Surrogate-model predictions

Task: estimate the ML-estimated r²SCAN+rVV10 result for Pm-3m Sc3InN(100) on I-42d SiO2(110) (remark: this method failed a lab check: work of separation).
Answer: interfacial work of separation 2.41 J/m²

Q: What does ML-estimated r²SCAN+rVV10 give for P2/c InNbO4(11-1) on I-42m Ag2BaGeS4(001)?
A: The interfacial work of separation is 0.75 J/m².

Q: What does ML-estimated r²SCAN+rVV10 give for a film of Co2MnSn (100) on GdSb (100)?
A: The interfacial work of separation is 2.84 J/m².

Task: estimate the ML-estimated r²SCAN+rVV10 result for TiN (001) on LaPO4 (001) (remark: this method failed a lab check: a work of adhesion's change between two substrates).
Answer: interfacial work of separation 0.88 J/m²

Q: What does ML-estimated r²SCAN+rVV10 give for Be (0001) on CoSi2 (110) (remark: this method has passed no lab check, and failed one on pairs that react)?
A: The interfacial work of separation is 3 J/m².

Task: estimate the ML-estimated r²SCAN+rVV10 result for a film of Au (111) on NbPd3 (101).
Answer: interfacial work of separation 3.83 J/m²

Task: estimate the ML-estimated r²SCAN+rVV10 result for Fm-3m BaSe(100) on P4/nmm WO3(001).
Answer: interfacial work of separation 0.37 J/m²

Task: estimate the ML-estimated r²SCAN+rVV10 result for Pt (111) on WSi2 (110) (remark: this method has passed no lab check, and failed one on pairs that react).
Answer: interfacial work of separation 4.33 J/m²

Q: What does ML-estimated r²SCAN+rVV10 give for a film of KH (100) on Ge (111)?
A: The interfacial work of separation is 0.91 J/m².

Task: estimate the ML-estimated r²SCAN+rVV10 result for a film of NdPt2 (100) on Sr3As4 (010) (remark: this method failed a lab check: work of separation).
Answer: interfacial work of separation 1.89 J/m²

Task: estimate the ML-estimated r²SCAN+rVV10 result for a film of BaBr2 (001) on Ba2ZnN2 (001).
Answer: interfacial work of separation 0.58 J/m²

Task: estimate the ML-estimated r²SCAN+rVV10 result for a film of LaOF (001) on ZnSnAs2 (100).
Answer: interfacial work of separation 0.88 J/m²

Task: estimate the ML-estimated r²SCAN+rVV10 result for a film of RhTe (10-10) on PtAl (110).
Answer: interfacial work of separation 2.06 J/m²

Task: estimate the ML-estimated r²SCAN+rVV10 result for a film of CaIn2P2 (0001) on CaF2 (111).
Answer: interfacial work of separation 0.39 J/m²

Task: estimate the ML-estimated r²SCAN+rVV10 result for Pnnm InS(010) on Pn-3m Cu2O(111).
Answer: interfacial work of separation 1.24 J/m²

Task: estimate the ML-estimated r²SCAN+rVV10 result for Fm-3m NdSb(100) on P4/mmm TiAlN2(001) [rock salt (100)].
Answer: interfacial work of separation 1.27 J/m²